Values estimated by a neural network:

[ML-r²SCAN with HSE06 band edges] double perovskite lanthanum magnesium titanate, substitutional F impurity at the O site, at the defect's most favorable μ limit (remark: further charges may be stable): formation energy with Fermi level in mid gap = -1.07 eV
[ML-r²SCAN with HSE06 band edges] ZnGa7CuTe3As6 (I-4), Te vacancy, in the growth that favours it most (remark: further charges may be stable): formation energy with Fermi level in mid gap = 2.35 eV
[ML-r²SCAN with HSE06 band edges] Mg2ZnSeS2 (Cmc21, No. 36), interstitial H, at the defect's most favorable μ limit (remark: further charges may be stable): formation energy with Fermi level in mid gap = 1.89 eV
[ML-r²SCAN with HSE06 band edges] SrMg3TiN4 (I41/a, No. 88), substitutional O impurity at the N site, at the defect's most favorable μ limit (remark: further charges may be stable): formation energy with Fermi level in mid gap = 0.13 eV
[an ML model of the study of a defect (r²SCAN+rVV10, against HSE06's band edges, with one trapped carrier's self-interaction removed)] Ca4PBr5 (C2/m), Tb on Ca's site (remark: further charges may be stable): defect's formation energy in mid-gap, under the growth that favours it = 0.02 eV
[ML-r²SCAN with HSE06 band edges] Ga3AlN4 (P-43m), Si on Ga's site, in the growth that favours it most (remark: further charges may be stable): formation energy with Fermi level in mid gap = -0.58 eV
[ML-r²SCAN with HSE06 band edges] Sr6Y2Al4O15 (C2, No. 5), substitutional Si impurity at the Al site, at the defect's most favorable μ limit (remark: further charges may be stable): formation energy with Fermi level in mid gap = -1.06 eV
[ML-r²SCAN with HSE06 band edges] ScAl3N4 (Cm, No. 8), substitutional Si impurity at the Al site, at the defect's most favorable μ limit (remark: further charges may be stable): formation energy with Fermi level in mid gap = -0.65 eV
[ML-r²SCAN with HSE06 band edges] NaTlS2 (R-3m, No. 166), native Na interstitial, at the defect's most favorable μ limit (remark: further charges may be stable): formation energy with Fermi level in mid gap = 0.63 eV
[ML-r²SCAN with HSE06 band edges] Ac2Ge2O7 (C2/m, No. 12), substitutional Pt impurity at the O site, at the defect's most favorable μ limit (remark: further charges may be stable): formation energy with Fermi level in mid gap = 2.79 eV
[ML-r²SCAN with HSE06 band edges] AgSbS2 (C2/c), Ag vacancy, in the growth that favours it most (remark: further charges may be stable): formation energy with Fermi level in mid gap = 0.09 eV
[ML-r²SCAN with HSE06 band edges] Mg12Bi7Sb (R-3), Bi vacancy, in the growth that favours it most (remark: further charges may be stable): formation energy with Fermi level in mid gap = 1.65 eV
[ML-r²SCAN+rVV10 with HSE06 band edges] Ba2GaGeP (P21/m, No. 11), P-on-Ge antisite defect, at the defect's most favorable μ limit (remark: further charges may be stable): formation energy with Fermi level in mid gap = 0.29 eV
[ML-r²SCAN with HSE06 band edges] MgW2O7 (R32, No. 155), missing O atom, at the defect's most favorable μ limit (remark: further charges may be stable): formation energy with Fermi level in mid gap = 1.34 eV
[ML-r²SCAN with HSE06 band edges] SrHf2O5 (P31m, No. 157), native Sr interstitial, at the defect's most favorable μ limit (remark: further charges may be stable): formation energy with Fermi level in mid gap = -0.09 eV
[ML-r²SCAN with HSE06 band edges] Lu2SiO5 (C2/c), Zr on Lu's site, in the growth that favours it most (remark: further charges may be stable): formation energy with Fermi level in mid gap = -0.83 eV